Machine-learning estimates, not calculations

* P4/mmm TiAl(001) on Cmcm TiSi2(001): estimated r²SCAN+rVV10 interfacial work of separation 4.54 J/m²